These calculated values have been blurred a little, so none is exact

2H-WSe2 (P63/mmc), O on Se's site next to interstitial H
functional: approximate HSE
binding energy for neutral defects (energy released on pairing): -0.23 eV

bixbyite In2O3 (Ia-3), Ti(In)-Ga(In) associate
functional: approximate HSE
(+/2+) level relative to the valence band maximum: 0.93 eV

HfO2 (Pca21), C on O's site next to Ta on Hf's site
functional: approximate HSE
binding energy for (C(O)-Ta(Hf))′′′ from C(O)′′ + Ta(Hf)′ (energy released on pairing): -0.11 eV

C (Fd-3m), P on C's site next to interstitial C
functional: approximate HSE
remark: the host may rearrange around P_C–C_i(-1)
binding energy for (P(C)-C(i))′ from P(C)^× + C(i)′ (energy released on pairing): 5.76 eV

OZn, Li(Zn)-F(O) associate
functional: approximate HSE
remark: Li_Zn probably holds its hole too weakly here
binding energy for EF = Ev + Eg/2 (energy released on pairing): 0.77 eV

GaP, migration of the fluorine interstitial, singly negative
functional: approximate HSE
3D migration energy barrier Em: 1.35 eV

α-Al2O3, Mg(Al)-C(Al) associate
functional: approximate HSE
remark: C_Al–Mg_Al(-6) can rearrange into a lower defect; C_Al–Mg_Al(-6) has rearranged away from the named sites; the host may rearrange around C_Al–Mg_Al(-6); some electrons of C_Al–Mg_Al(-6) may be the host's own; C_Al–Mg_Al(-6) may not be converged; the host may rearrange around C_Al(-3)
binding energy for (C(Al)-Mg(Al))′′′′′′ from C(Al)′′′ + Mg(Al)′ + 2 e⁻ (energy released on pairing): -0.57 eV

AsB (F-43m), migration of the germanium interstitial, zinc-blende, net charge 0
functional: approximate r²SCAN
3D migration energy barrier Em: 2.17 eV

wurtzite AlN (P63mc), B on Al's site next to O on N's site
functional: approximate HSE
(0/+) level relative to the valence band maximum: 5 eV

OSn (P4/nmm), migration of the silicon interstitial, tetragonal, doubly positive
functional: approximate r²SCAN
remark: r2SCAN's barrier changed by +0.76 eV from the smaller supercell to the larger, so it may not be converged in the cell's size; The r2SCAN search in 216 sites also met a path whose top is at only about 1.3 eV
ΔEm for migration in the (0 0 1) plane: 1.94 eV

CaF2 (Fm-3m), migration of the bromine interstitial, fluorite-type, singly positive
functional: approximate r²SCAN
3D migration energy barrier Em: 1.12 eV

alpha-quartz SiO2 (P3221), Sn on Si's site next to interstitial Na
functional: approximate HSE
binding energy for (Sn(Si)-Na(i))^• from Sn(Si)^× + Na(i)^• (energy released on pairing): 0.22 eV

zinc-blende AlAs (F-43m), Te on As's site next to a vacancy of Al
functional: approximate HSE
(-/0) level relative to the valence band maximum: 0.39 eV

beta-Ga2O3 (C2/m), Cl(O)-Al(Ga) associate
functional: approximate HSE
binding energy for (Al(Ga)-Cl(O))^• from Al(Ga)^× + Cl(O)^• (energy released on pairing): -0.05 eV

InP, O(P)-Be(In) associate
functional: approximate HSE
binding energy for neutral defects (energy released on pairing): 1.89 eV

monoclinic O2Zr (P21/c), V(O)-Si(Zr) associate
functional: approximate HSE
(2-/-) level's depth below the conduction band minimum: -0.38 eV

GaSb, V(Sb)-Ga(Sb) associate
functional: approximate HSE
remark: Ga_Sb–v_Sb(0) may not be converged; Ga_Sb–v_Sb can rearrange into a lower defect; Ga_Sb(-1) may not be converged; v_Sb can rearrange into a lower defect
binding energy for (Ga(Sb)-V(Sb))^× from Ga(Sb)′ + V(Sb)^• (energy released on pairing): 0.52 eV

rhombohedral AlLaO3, V(O)-V(La) associate
functional: approximate HSE
binding energy for (V(La)-V(O))′′′ from V(La)′′′ + V(O)^× (energy released on pairing): -0.38 eV

AsGa, H(i)-Be(Ga) associate
functional: approximate HSE
binding energy for neutral defects (energy released on pairing): 1.98 eV

Si, N(Si)-Au(Si) associate
functional: approximate HSE
remark: at or just beyond a band edge in HSE06
(2-/-) level relative to the valence band maximum: 1.2 eV

ordered Hf0.5Zr0.5O2 (Pc), Sr(Hf)-N(O) associate, ordered mixed crystal
functional: approximate HSE
(0/+) level relative to the valence band maximum: 2.48 eV

GaInO4Zn (P2/m), Zn(Ga)-Si(Ga) associate, ordered mixed crystal
functional: approximate HSE
binding energy for neutral defects (energy released on pairing): 3.51 eV

MgO (Fm-3m), Sc on Mg's site next to interstitial H
functional: approximate HSE
binding energy for (Sc(Mg)-H(i))^•• from Sc(Mg)^• + H(i)^• (energy released on pairing): -0.84 eV

CdTe, Cl(Te)-As(Te) associate
functional: approximate HSE
binding energy for neutral defects (energy released on pairing): 2.16 eV